| compound | symmetry | method | absorption cross section per unit volume of a small sphere in water from 700 to 1350 nm [μm²/μm³] |
|---|---|---|---|
| TiCo2Al3 intermetallic | P4/mmm, no. 123 | ML-r²SCAN | 5.44 |
| TbAuGe | P63mc | ML-r²SCAN | 2.17 |
| SrRhPtGa2 intermetallic | P4/nmm, no. 129 | ML-r²SCAN | 5.12 |
| silver palladium telluride (AgPd3Te6) | R3, no. 146 | ML-r2SCAN+rVV10 | 4.10 |
| BaLaAu intermetallic | I4/mmm, no. 139 | ML-r²SCAN | 6.45 |
| SiPt2 | Fd-3m, no. 227 | ML-r²SCAN | 4.26 |
| Ba2AuSn3 | Fmmm | ML-r²SCAN | 5.13 |
| ScZr2NiRu2Ga3 | Amm2 | ML-r²SCAN | 5.20 |
| Ac2Mn2Ru | I4/mmm | ML-r²SCAN | 4.43 |
| scandium platinum tin germanide (ScPtSnGe) | Cmc21, no. 36 | ML-r²SCAN | 4.48 |
| BaSc4Au5 intermetallic | P4/mmm, no. 123 | ML-r²SCAN | 8.16 |
| TiTa5Ir2 intermetallic | P-4m2, no. 115 | ML-r²SCAN | 3.24 |
| PtZnGa intermetallic | Pnma, no. 62 | ML-r²SCAN | 3.40 |
| HfIn3Ni6N4 | P1 | ML-r²SCAN | 6.67 |
| lanthanum ruthenium germanide (LaRuGe) | I4/mmm, no. 139 | ML-r²SCAN | 4.68 |
| TaIr8 | I4/mmm | ML-r²SCAN | 2.77 |
| Sc2MgPd6 | C2/m | ML-r²SCAN | 5.97 |
| Y5Pt2 | C2/c | ML-r²SCAN | 6.19 |
| V2N | Pbcn | ML-r²SCAN | 3.89 |
| La11CoNi2Bi2 intermetallic | P-3, no. 147 | ML-r²SCAN | 5.44 |
| Sc3Tl3Fe13Co2Tc3 | P3m1, no. 156 | ML-r²SCAN | 4.13 |
| YMgAu4Al2 intermetallic | R-3m, no. 166 | ML-r²SCAN | 2.91 |
| La3Co2In3 intermetallic | P-62m, no. 189 | ML-r²SCAN | 4.84 |
| Y3IrAgAuIn3 | P-6, no. 174 | ML-r²SCAN | 4.64 |